ML estimates for possibly hypothetical materials (not simulated directly):

The (110) surface of YMo2N3 (Cmcm) was studied in ML-r²SCAN, where its work function equals 3.4 eV.

Within ML-r2SCAN+rVV10, amorphous As30Se30Te40 (remark: a learned potential made the glass) is found to have a material density of 5.1 g cm⁻³.

O5Pb2Sr(110) surface (C2/c) (from the bulk band edges) was studied in ML-r²SCAN, where its ionization potential equals 6.4 eV.

the GaSb/AlAs0.75Sb0.25 heterojunction (substrate: InP(001)) was studied in ML-HSE06 + SOC (remark: this method failed a lab check), where its conduction-band offset (second layer minus the first layer) equals -0.2 eV.